Estimated by a model fitted to DFT

{"formula": "monoclinic HfO2", "sg": "P21/c", "case": "Nb_Hf-Nb_Hf pair", "xc": "ML-predicted HSE06", "defect-pair binding energy for Nb_Hf(0) + Nb_Hf(+1) → Nb_Hf–Nb_Hf(+1) [eV]": 0.11}
{"formula": "θ-Al2O3", "sg": "C2/m", "case": "Br substituting for O directly beside the Ta_Al substitutional defect", "xc": "ML-predicted HSE06", "energy released by the reaction Br_O(-1) + Ta_Al(0) → Br_O–Ta_Al(-1) [eV]": 1.69}
{"formula": "4H-SiC", "case": "Bi at a site normally held by Si with the B_Si substitutional defect as its nearest neighbour", "xc": "ML-HSE06", "binding energy with the Fermi level at the conduction band's bottom [eV]": 0}
{"formula": "wurtzite GaN", "sg": "P63mc", "case": "S on N's site next to Ti on Ga's site", "xc": "estimated HSE06", "remark": "shallow levels aren't counted", "distance of the +2/+1 level below the conduction band [eV]": 1.19}
{"formula": "m-ZrO2", "case": "As on Zr's site next to Sc on Zr's site", "xc": "estimated HSE06", "remark": "shallow levels aren't counted", "ε(0/-2) referenced to the valence band edge [eV]": 3.33}
{"formula": "β-Ga2O3", "case": "complex of silicon replacing an oxygen atom and a N_i interstitial", "xc": "estimated HSE06", "binding energy for Si_O(0) + N_i(+1) → Si_O–N_i(+1) [eV]": 2.33}